# Predictions of a model fitted to DFT for materials that may not exist

With an ML model of a dielectric-dependent hybrid + spin-orbit coupling, we obtain for SrHf0.25Sn0.75O3/PbTiO3, pseudomorphic on SrTiO3(001) (remark: this method failed a lab check) a hole barrier from the first layer into the second of -1.82 eV. With an ML model of a dielectric-dependent hybrid + spin-orbit coupling, we obtain for KTaO3/La0.5Bi0.5ScO3, pseudomorphic on SrTiO3(001) (remark: this method failed a lab check) a hole barrier from the first layer into the second of -1.18 eV. With an ML model of a dielectric-dependent hybrid + spin-orbit coupling, we obtain for Ba0.5Ca0.5Zr0.75Ge0.25O3/AgNbO3 on SrTiO3(001) (remark: this method failed a lab check) a hole barrier from the first layer into the second of -1.22 eV. With an ML model of a dielectric-dependent hybrid + spin-orbit coupling, we obtain for β-Al0.5In0.25Ga1.25O3/β-Al1.5In0.25Ga0.25O3 on β-In0.25Ga1.75O3(001) (remark: this method failed a lab check) a hole barrier from the first layer into the second of 0.36 eV. Calculations on Sr0.5Ca0.5ZrO3/LaScO3, pseudomorphic on NaTaO3(001) with an ML model of a dielectric-dependent hybrid + spin-orbit coupling (remark: this method failed a lab check) yield a hole barrier from the first layer into the second of -0.59 eV. With an ML model of a dielectric-dependent hybrid + spin-orbit coupling, we obtain for La0.5Bi0.5ScO3/CaHfO3, pseudomorphic on NdScO3(001) (remark: this method failed a lab check) a hole barrier from the first layer into the second of 1.19 eV. With an ML model of a dielectric-dependent hybrid + spin-orbit coupling, we obtain for CaZr0.75Ti0.25O3/KTaO3, pseudomorphic on KTa0.5Nb0.5O3(001) (remark: this method failed a lab check) a hole barrier from the first layer into the second of -0.17 eV. With an ML model of a dielectric-dependent hybrid + spin-orbit coupling, we obtain for β-In0.5Ga1.5O3/β-Al0.5Ga1.5O3, pseudomorphic on β-Ga2O3(010) (remark: this method failed a lab check) a hole barrier from the first layer into the second of -0.02 eV. With an ML model of a dielectric-dependent hybrid + spin-orbit coupling, we obtain for β-Al1.25Ga0.75O3/β-Al0.5In0.25Ga1.25O3, pseudomorphic on β-Al0.5In0.25Ga1.25O3(001) (remark: this method failed a lab check) a hole barrier from the first layer into the second of -0.24 eV. With an ML model of a dielectric-dependent hybrid + spin-orbit coupling, we obtain for La0.5Bi0.5Al0.75Sc0.25O3/SrTiO3 on Na0.5Ag0.5SbO3(001) (remark: this method failed a lab check) a hole barrier from the first layer into the second of 0.18 eV. Calculations on PbTiO3/NaNbO3 on GdScO3(001) with an ML model of a dielectric-dependent hybrid + spin-orbit coupling (remark: this method failed a lab check) yield a hole barrier from the first layer into the second of 1.06 eV. Calculations on SrGeO3/YSc0.25In0.75O3, pseudomorphic on NaNbO3(001) with an ML model of a dielectric-dependent hybrid + spin-orbit coupling (remark: this method failed a lab check) yield a hole barrier from the first layer into the second of -0.17 eV.